Learned estimates of DFT results for materials that may not exist:

[ML-r2SCAN] barium titanium oxide Ba3TiO5 (#186): maximum squared thickness-shear coupling factor = 7.2 %
[ML-r2SCAN+rVV10 and r2SCAN] Sr4BiPO (I4mm): maximum squared thickness-shear coupling factor = 1.5 %
[ML-r2SCAN+rVV10 and r2SCAN] Sb3AlAs4 (P-43m): maximum squared thickness-shear coupling factor = 0.7 %
[ML-r2SCAN and HSE06] copper gallium oxide Cu2Ga2O5 (#33): maximum squared thickness-shear coupling factor = 0.2 %
[ML-r2SCAN and PBEsol+U] indium chromium titanium selenide InCr3TiSe8 (#160): maximum squared thickness-shear coupling factor = 0.3 %
[ML-r2SCAN] magnesium rhodium tin sulfide MgRh2SnS6 (#146): maximum squared thickness-shear coupling factor = 0.4 %
[ML-r2SCAN] KMg(CO3)F (#188): maximum squared thickness-shear coupling factor = 0.7 %
[ML-r2SCAN] CaPt2S3 (P21): maximum squared thickness-shear coupling factor = 1.1 %
[ML-r2SCAN+U and HSE06] barium iron manganese oxide Ba3Fe2MnO9 (#186): maximum squared thickness-shear coupling factor = 0.6 %
[ML-r2SCAN] indium aluminum nitride InAl2N3 (#36): maximum squared thickness-shear coupling factor = 6.3 %
[ML-r2SCAN+U and HSE06] cesium iron vanadium oxide Cs3Fe2VO9 (#8): maximum squared thickness-shear coupling factor = 2.2 %
[ML-r2SCAN+rVV10 and PBEsol+U] MnGa2OSe3 (#1): maximum squared thickness-shear coupling factor = 1.5 %
[ML-r2SCAN] Li2CdSiO4 (#31): maximum squared thickness-shear coupling factor = 12.6 %
[ML-r2SCAN+rVV10 and r2SCAN] mercury beryllium telluride HgBe7Te8 (#216): maximum squared thickness-shear coupling factor = 1.0 %
[ML-r2SCAN] ScZn2InN2O2 (#29): maximum squared thickness-shear coupling factor = 10.0 %
[ML-r2SCAN+U and HSE06] Ta2Mn2NiGeTeO13 (#149): maximum squared thickness-shear coupling factor = 1.0 %
[ML-r2SCAN+U and HSE06] LiCr4SiP2O12 (#4): maximum squared thickness-shear coupling factor = 1.7 %
[ML-r2SCAN+U and HSE06] Gd2ThU4W3O22 (#119): maximum squared thickness-shear coupling factor = 0.5 %
[ML-r2SCAN] Cs9Rb3Tl8Sn16 intermetallic (#26): maximum squared thickness-shear coupling factor = 0.5 %
[ML-r2SCAN+rVV10 and r2SCAN] Ag2HgGeSeS3 (#8): maximum squared thickness-shear coupling factor = 8.2 %
[ML-r2SCAN and PBEsol+U] Ag2ZnSiSe4 (I-42m): maximum squared thickness-shear coupling factor = 1.4 %
[ML-r2SCAN+rVV10 and r2SCAN] Ba6Sr2SbPO8 (#217): maximum squared thickness-shear coupling factor = 0.8 %
[ML-r2SCAN+rVV10 and r2SCAN] LaNiBi (F-43m): maximum squared thickness-shear coupling factor = 1.6 %
[ML-r2SCAN] ZnInAlSe2S2 (#5): maximum squared thickness-shear coupling factor = 1.8 %